ML-r²SCAN+rVV10 gives P6/mmm ThNi2(10-11) on Fd-3m LiZn(100) (remark: this method failed a lab check) an ideal work of separation of 2.17 J m-2. ML-r²SCAN+rVV10 gives MgTe2(100) with an IrO2(110) overlayer (remark: this method failed a lab check) an ideal work of separation of 1.75 J m-2. ML-r²SCAN+rVV10 gives tetragonal BaTiO3(110) with a Pd3Sn(111) overlayer (remark: this method failed a lab check) an ideal work of separation of 0.90 J m-2. ML-r²SCAN+rVV10 predicts that XeF4(100) with a Ba3V2O8(01-12) overlayer (remark: this method failed a lab check) has an ideal work of separation of 0.68 J m-2. ML-r²SCAN+rVV10 gives AgCd2GaS4(110) with an InP(100) overlayer (remark: this method failed a lab check) an ideal work of separation of 0.83 J m-2. ML-r²SCAN+rVV10 predicts that LaP(100) with a ThRh3(111) overlayer (remark: this method failed a lab check) has an ideal work of separation of 2.46 J m-2. ML-r²SCAN+rVV10 predicts that NaLuS2(10-11) with a LaScO3(100) overlayer (remark: this method failed a lab check) has an ideal work of separation of 1.09 J m-2. ML-r²SCAN+rVV10 predicts that MgAl2O4(110) with a ThP(100) overlayer (remark: this method failed a lab check) has an ideal work of separation of 1.35 J m-2. ML-r²SCAN+rVV10 predicts that Cu(111) with a PdSe2(001) overlayer, lattice match 2 (remark: this method failed a lab check) has an ideal work of separation of 1.36 J m-2. ML-r²SCAN+rVV10 gives Fm-3m Pt(111) on Pnma CaH2(001) (remark: this method failed a lab check) an ideal work of separation of 2.40 J m-2. ML-r²SCAN+rVV10 predicts that MoSe2(0001) with a ScPd3(110) overlayer, lattice match 2 (remark: this method failed a lab check) has an ideal work of separation of 1.24 J m-2. ML-r²SCAN+rVV10 gives LaRhO3(110) with a Pb2ZrTiO6(100) [perovskite (110)] overlayer (remark: this method failed a lab check) an ideal work of separation of 2.50 J m-2.